Estimated by a model fitted to DFT

compound & case & theory & binding energy (positive if they attract) (W_Hf(+2) + Li_i(+1) → W_Hf–Li_i(+3)) [eV] \\
\hline
ferroelectric orthorhombic HfO$_{2}$ & W$_\text{Hf}$-Li$_\text{i}$ complex & ML-estimated hybrid DFT (HSE06) & 0.04 \\